Rough figures, taken from calculations and perturbed at random

Calculations on the Ge_Si-C_i complex in 4H-SiC with approximate HSE06 yield a ε(+1/0) referenced to the valence band edge of 1.74 eV. With approximate HSE06, we obtain for Hf on Al's site next to a vacancy of Al in alpha-Al2O3 a transition level for +1/0 relative to the VBM of 0.97 eV. Calculations on the Zr_Hf-V_O pair in monoclinic HfO2 with approximate HSE06 yield a transition level for -1/-2 relative to the VBM of 5.22 eV. Calculations on one N atom in place of a host O atom as a nearest neighbour of a vacancy left by a missing O atom in InGaZnO4 in P2/m (an ordered alloy) with approximate HSE06 (remark: the host may rearrange around N_O–v_O(+7); N_O–v_O(+7) may not be converged; N_O–v_O(+6) may not be converged) yield a thermodynamic +7/+6 level above the valence band of 0.6 eV. Calculations on one S atom in place of a host C atom next to Sn at a site normally held by C in C in Fd-3m with approximate HSE06 (remark: S_C–Sn_C(0) has rearranged away from the named sites; the host may rearrange around S_C–Sn_C(0); S_C–Sn_C(0) may not be converged; S_C–Sn_C(-1) has rearranged away from the named sites; the host may rearrange around S_C–Sn_C(-1); S_C–Sn_C(-1) may not be converged) yield a 0/-1 ionization level above the VBM of 3.81 eV. Calculations on a nearest-neighbor pair of interstitial hydrogen and titanium in place of one magnesium atom in MgO in Fm-3m with approximate HSE06 yield a ε(0/-1) − E_V of 6.1 eV. Calculations on an extra, interstitial H atom paired with a H atom at an interstitial site in monoclinic ZrO2 in P21/c with approximate HSE06 yield a position of the +2/0 level above the VBM of 4.16 eV. Calculations on a complex of a platinum atom occupying a silicon site and a Li_i interstitial in silicon with approximate HSE06 yield a transition level above valence band (+1/0) of 0.08 eV. Calculations on the Si_Ge-Y_Ge complex in quartz-type GeO2 with approximate HSE06 (remark: Si_Ge–Y_Ge can rearrange into a lower defect; the host may rearrange around Si_Ge–Y_Ge(+1); the host may rearrange around Si_Ge–Y_Ge(+2)) yield a location of ε(+2/+1) above the valence band edge of 0.33 eV. With approximate HSE06, we obtain for nitrogen substituting for oxygen next to nitrogen in place of one oxygen atom in B4 ZnO a thermodynamic charge transition level (-1/-2) from the valence band of 2.42 eV. With approximate HSE06, we obtain for substitutional Sr on the Hf sublattice in HfZrO4 in Pc (an ordered alloy) a transition level for 0/-2 relative to the VBM of 0.99 eV. With approximate HSE06, we obtain for a complex of F in place of one O atom and S on the O site in α-quartz SiO2 in P3221 (remark: F_O–S_O(+1) has rearranged away from the named sites; the host may rearrange around F_O–S_O(+2)) a transition level above valence band (+2/+1) of 0.88 eV. With approximate HSE06, we obtain for a nearest-neighbor pair of P on the Si site and N in place of one O atom in HfSiO4 in I41/amd a transition level above valence band (+2/+1) of 1.31 eV. With approximate HSE06, we obtain for B at a site normally held by N adjacent to B substituting for N in bulk hexagonal BN a ε(-1/-2) − E_V of 5.12 eV. Calculations on a vacancy of La next to interstitial H in rhombohedral LaAlO3 with approximate HSE06 (remark: the host may rearrange around v_La–H_i(+2); a lower state of v_La–H_i(+2) may be missing; the host may rearrange around v_La–H_i(+1)) yield a thermodynamic +2/+1 level above the valence band of 0.73 eV. Calculations on the Sr_La substitutional defect and the Zr-on-La substitution on neighbouring sites in A-type La2O3 with approximate HSE06 (remark: the host may rearrange around Sr_La–Zr_La(-1)) yield a ε(0/-1) above the valence band maximum of 5.49 eV. Calculations on an Al_Si substitution next to substitutional silicon on the nitrogen sublattice in β-Si3N4 with approximate HSE06 (remark: Al_Si–Si_N(+4) may not be converged) yield a transition level above valence band (+4/+2) of 0.5 eV. Calculations on an O atom at an interstitial site beside Si substituting for Y in cubic Y2O3 in Ia-3 with approximate HSE06 yield a E(+1/-1) − E_VBM of 1.7 eV.